{"compound": "Dy₂Sb₅", "space_group": "P2₁/m", "method": "ML-r2SCAN+rVV10", "sunlight absorbed by an opaque piece [%]": 45.1}